| Compound | Symmetry | System | Theory | Remark | Result |
|---|---|---|---|---|---|
| Zr | P63/mmc | dilute Ru solute | ML-DFT-r2SCAN | - | solution energy relative to the elemental solute 0.43 eV |
| trigonal Ba₄CuNi₃O₅S₁₅Sm₈ | P3̄m1 | - | ML-DFT-HSE06 | - | formation energy from the elements -2.21 eV atom⁻¹ |
| Y solute in Pd at 400 K | - | - | ML-DFT-r2SCAN | - | Gibbs energy of GB segregation -0.52 eV |
| orthorhombic CdGa₃P₅Si | C222₁ | (011) face | ML-DFT-r2SCAN | - | surface energy γ 0.87 J/m² |
| cubic Ga₂LiO₄ | Fd3̄m | - | ML-DFT-r2SCAN | - | formation energy from the elements -1.86 eV atom⁻¹ |
| orthorhombic C₄NiSc₃ | Immm | - | ML-DFT-r2SCAN | - | modulus of elasticity in shear 128 GPa |
| amorphous HfO₂ with an Os₃Cd metal gate | - | - | ML-DFT-r2SCAN | a learned potential made the glass | work of separation with slabs frozen at the interface geometry 1.04 J/m² |
| Ba2YCu4O8 | Cmmm | (661) surface | ML-DFT-r2SCAN | - | workfunction 4.42 eV |
| orthorhombic In₃Ir₂RhSn₆ | Pnma | - | ML-DFT-r2SCAN | without LO-TO splitting | ω_max(Γ) 215 cm-1 |
| orthorhombic CrGeNaNi₃Ta₃ | Amm2 | - | ML-DFT-r2SCAN | - | bulk modulus B 105 GPa |
| orthorhombic C₂LiTi | Amm2 | - | ML-r2SCAN, quasi-harmonic to first order | - | mean linear thermal expansion coefficient at 300 K from r2SCAN 10.8 ppm/°C |
| monoclinic Ba₃InP | C2/m | (201̄) face | ML-RPBE | - | RPBE-calculated hydrogen adsorption energy ΔE_H* -0.35 eV |
| a-B₀.₅₈Si₀.₃₆Zr₀.₀₆O₁.₇₁ | - | - | ML-r2SCAN+rVV10 | a learned potential made the glass | E_form -2.77 eV atom⁻¹ |
| RhTe₂ contact to 6H-SiC (0001̄) | - | - | ML-r2SCAN with HSE06 band edges | this method failed a lab check | φBn 1.32 eV |
| delafossite PtCoO₂ (112̄0) on cubic BP (110) | - | - | ML-r2SCAN+rVV10 | this method failed a lab check | W_sep 2.35 J/m² |
| a-ZrLaSiInOxNy (Zr:La:Si:In = 31:31:23:15, O:N = 48:52) | - | - | ML-r2SCAN with HSE06's shift | a learned potential made the glass; this method failed a lab check | predicted Tauc bandgap Eg 3.17 eV |
| InZrTe2 | Ima2 | - | ML-r2SCAN+rVV10 | - | formation energy from the elements -0.73 eV atom⁻¹ |
| triclinic CrS₈V₃ | P1̄ | - | ML-DFT-r2SCAN | - | bulk modulus B 35.2 GPa |
| orthorhombic AlP₃Sr₃ | Pnma | Si at the P position | ML-r2SCAN with HSE06 band edges | further charges may be stable | ε(+/0) − Ev 0.28 eV |
| triclinic Br₃Dy₂F₃O₆Y₄ | P1̄ | - | ML-DFT-r2SCAN | - | clamped-ion permittivity ε∞ computed with the r2SCAN functional 3.54 |
| Na solute in Al at 550 K | - | - | ML-DFT-r2SCAN | - | Gibbs energy of GB segregation -0.81 eV |
| monoclinic Au₂NNb₈ | C2/m | - | ML-r2SCAN+rVV10 | - | Drude plasma frequency 3.07 eV |
| Y (0001) bonded to LaInO₃ (100) | - | - | ML-r2SCAN+rVV10 with HSE06 band edges | - | φBn 0.58 eV |
| hexagonal C₂Mo₃Si | P6₃/mmc | (101̄1) face | ML-DFT-r2SCAN | - | surface energy γ 1.76 J/m² |
| cubic KPaF₆ (potassium hexafluoroprotactinate(V)) | Pm3̄m | - | ML-DFT-r2SCAN | - | effective mass of a hole (m*h) 4.4 m_e |
| Zr on 3C-SiC(110) | - | - | ML-r2SCAN with HSE06 band edges | this method failed a lab check | φBn 0.48 eV |
| tetragonal Cu₂WS₄ (001) on fluorite-type HgF₂ (111) | - | - | ML-r2SCAN+rVV10 | this method failed a lab check | W_sep 0.43 J/m² |
| rock-salt LaBi (100) on cubic Si (100), fit 2 | - | - | ML-r2SCAN+rVV10 | this method failed a lab check | W_sep 1.31 J/m² |
| a-SiTaLaOxNy (Si:Ta:La = 92:6:2, O:N = 78:22) | - | - | an ML model of a learned potential | - | mass density ρm 2.88 g cm⁻³ |
| LiYZnP2 | P3m1 | - | ML-DFT-r2SCAN | - | clamped-ion permittivity ε∞ computed with the r2SCAN functional 10.7 |
| Mg4CuO5 | I4/mmm | - | ML-HSE06 with spin-orbit coupling where it matters, over all directions | - | CBM effective mass 1.13 m_e |
| triclinic Ag₈Mg₃₉SnY₈ | P1̄ | - | ML-DFT-r2SCAN | - | Drude plasma frequency 2.88 eV |